Q: What does ML-r2SCAN+rVV10 give for Bi₃La₆Sb₂Te [C2/m]?
A: The formation enthalpy is -1.49 eV per atom.

Q: What does ML-r2SCAN+rVV10 give for P₁₄H₉CuNO₅ [P2₁]?
A: The CBM effective mass is 13.2 mₑ.

Task: estimate the ML-r2SCAN+rVV10 result for Zn₄Ir₃CaBa₂ [P-4m2].
Answer: bulk modulus B0 71 GPa

Task: estimate the ML-DFT (r2SCAN) result for a Ta₃Ti₂N₅(31-1) slab [C2/m].
Answer: surface energy 1.50 J m⁻²